Formula, Method, Remark, Elastic modulus [GPa]
amorphous Fe0.51Zr0.06B0.43, ML-r2SCAN, a learned potential made the glass; the modulus is about 15% above a fully relaxed glass's, 220
Fe0.79Co0.13Zr0.08 glass, ML-r2SCAN, a learned potential made the glass; the modulus is about 15% above a fully relaxed glass's, 140
amorphous Sn0.46Si0.2W0.19Al0.15O2.115, ML-r2SCAN+rVV10, a learned potential made the glass, 85
amorphous Mo0.39Zr0.1W0.05B0.46, ML-r2SCAN, a learned potential made the glass; the modulus is about 15% above a fully relaxed glass's, 256